All results below come from a machine-learned surrogate that estimates what the named method would give; none is a calculation or measurement. Some random noise has been added.

Our ML-r2SCAN estimate of the interfacial segregation energy for Sn substituting for Si at the buried interface of Eu (bcc)-covered Si(001) (remark: an idealized interface) is -2.2 eV.
In this work, the pairwise binding energy for a complex of substitutional Au on the Zr site and an extra S atom between lattice sites at nearest-neighbour separation in ZrSiO4 (I41/amd) (remark: all defects neutral) at the ML-HSE06 level is 2.99 eV.
According to ML-r2SCAN, the segregation energy per dopant atom for Hf5Ga3 (relaxed from COD 1523286) on SiGe(110) with a single As atom replacing Si at the interface (remark: an idealized interface) equals -1.05 eV.
Property: capture energy (drop in energy on adding one neutral interstitial to the neutral cluster); system: the defect in Ge (Fd-3m) made by adding interstitial Ni to a cluster of two B substituted next to a vacancy; ML-HSE06 value: 3.03 eV.
Next is CuAl2-type Ta2Si(101) coated with Sb(0001), with B impurities at 3.1e14 cm⁻² at the boundary (remark: this method has passed no lab check, and failed one on pairs that react), where ML-r2SCAN+rVV10 puts the relaxed adhesion energy (work per area to split the interface, minimized over which surface keeps the impurity) at 1.8 J/m².
The ML-HSE06 data give the interstitial-to-cluster binding energy for one Co atom in an interstitial position bound to a vacancy with two N on neighbouring lattice sites in Si (remark: all defects neutral) as about 2.0 eV.
ML-r2SCAN+rVV10 predicts the relaxed work of separation for an interface holding 8.2 atoms of O per square nanometre between Cd(0001) and FeSi-type RhSi(001) (remark: this method has passed no lab check, and failed one on pairs that react) to be 1.1 J/m².
The ML-HSE06 prediction for the pairing energy (isolated neutral defects minus neutral pair, positive if bound) of a single Ca atom replacing Si adjacent to substitutional Sn on the Si site in Si is 0.56 eV.
